Surrogate-model predictions

At the surrogate r2SCAN+rVV10 level, rock salt-type ZrC(110) covered by Ir(001) (remark: this method has passed no lab check, and failed one on pairs that react) shows an ideal work of separation of 5.4 J/m². According to surrogate r2SCAN+rVV10, VTc(100)/BaS₃(001) (remark: this method failed a lab check: work of separation) has an ideal work of separation of 3.7 J/m². At the surrogate r2SCAN+rVV10 level, I4/mcm Mo2B(001) on I4/mmm VNi3(101) shows an ideal work of separation of 5.3 J/m². At the surrogate r2SCAN+rVV10 level, R-3m GeSb2Te4(0001) on P-3m1 CaMg2N2(0001) shows an ideal work of separation of 0.5 J/m². According to surrogate r2SCAN+rVV10, ZrGe₂(010)/Mo(111) has an ideal work of separation of 3.9 J/m². According to surrogate r2SCAN+rVV10, Cs(110)/LaYO₃(100) (remark: this method failed a lab check: work of separation) has an ideal work of separation of 0.3 J/m². At the surrogate r2SCAN+rVV10 level, FePt(101)/FeF₂(101) (remark: this method failed a lab check: work of separation) shows an ideal work of separation of 1.4 J/m². At the surrogate r2SCAN+rVV10 level, HfC(100)/Bi₂TeO₆(010) (remark: this method failed a lab check: work of separation) shows an ideal work of separation of 2.4 J/m². According to surrogate r2SCAN+rVV10, PaAs(100)/YCuS₂(100) (remark: this method failed a lab check: work of separation) has an ideal work of separation of 1.1 J/m². According to surrogate r2SCAN+rVV10, HfC(100)/CaSc₂O₄(001) (remark: this method failed a lab check: work of separation) has an ideal work of separation of 1.7 J/m². At the surrogate r2SCAN+rVV10 level, MgSe(100)/BaMg₂As₂(0001) shows an ideal work of separation of 0.7 J/m². According to surrogate r2SCAN+rVV10, P4/mmm NbIr(101) on R-3m Y2C(0001) has an ideal work of separation of 3.2 J/m². According to surrogate r2SCAN+rVV10, Ti(0001)/YbIn(110) has an ideal work of separation of 2.9 J/m². According to surrogate r2SCAN+rVV10, I4/m Nb5Te4(100) on Fd-3m HfMo2(110) has an ideal work of separation of 2.1 J/m². At the surrogate r2SCAN+rVV10 level, Pnma ZrGe(110) on Pnma LaFeO3(100) (remark: this method failed a lab check: work of separation) shows an ideal work of separation of 2.1 J/m². At the surrogate r2SCAN+rVV10 level, YZn(100)/PdCoO₂(0001) shows an ideal work of separation of 6.2 J/m². According to surrogate r2SCAN+rVV10, TiSi₂(010) (Fddd)/YH₂(111) has an ideal work of separation of 1.8 J/m². According to surrogate r2SCAN+rVV10, Sn(101)/Ta₆S(101̄) has an ideal work of separation of 2.4 J/m². According to surrogate r2SCAN+rVV10, Hf₃Al₃C₅(0001)/ScCl₃(0001) (remark: this method failed a lab check: work of separation) has an ideal work of separation of 0.7 J/m². At the surrogate r2SCAN+rVV10 level, ZrPtGe(100)/KZnF₃(110) (remark: this method failed a lab check: work of separation) shows an ideal work of separation of 2.1 J/m². At the surrogate r2SCAN+rVV10 level, TiSb₂(112)/Er₂O₂Se(0001) (remark: this method failed a lab check: work of separation) shows an ideal work of separation of 1 J/m². According to surrogate r2SCAN+rVV10, tetragonal YSi₂(001)/BaSnO₃(100) (remark: this method failed a lab check: work of separation) has an ideal work of separation of 1.5 J/m². According to surrogate r2SCAN+rVV10, LiCl(100)/In₂Ge₂O₇(010) has an ideal work of separation of 1 J/m². At the surrogate r2SCAN+rVV10 level, SnO(001)/K₂S(111) shows an ideal work of separation of 0.2 J/m².